Surrogate-model predictions

{"compound": "tetragonal Ta3B2(110)/cubic TmTl(110)", "method": "ML-estimated r²SCAN+rVV10", "work of separation W_sep [J m⁻²]": 3.2}
{"compound": "hexagonal NiSb(10-10)/monoclinic LuNbO4(110)", "method": "ML-estimated r²SCAN+rVV10", "remark": "this method failed a lab check: work of separation", "work of separation W_sep [J m⁻²]": 0.5}